{"formula": "CoMnSb2", "sg": "P-3m1, No. 164", "xc": "ML-r²SCAN", "B_0 [GPa]": 87}
{"formula": "amorphous Ga53Si47", "xc": "ML-r²SCAN+rVV10", "remark": "a learned potential made the glass", "mass density ρ_m [g/cc]": 4.62}
{"formula": "HgxCd1−xTe (x = 0.4375)/Hg0.5Mg0.5Se0.125Te0.875, (001) orientation, at the in-plane lattice constant of CdTe", "xc": "ML-HSE06 + SOC", "remark": "this method failed a lab check", "valence-band offset (Hg0.4375Cd0.5625Te minus Hg0.5Mg0.5Se0.125Te0.875) [eV]": 0.29}
{"formula": "Al0.75Ga0.25As0.9375P0.0625/AlAs0.6875Sb0.3125 on Si0.875Sn0.125(110)", "xc": "ML-HSE06 + SOC", "remark": "this method failed a lab check", "conduction-band offset (AlAs0.6875Sb0.3125 minus Al0.75Ga0.25As0.9375P0.0625) [eV]": -0.27}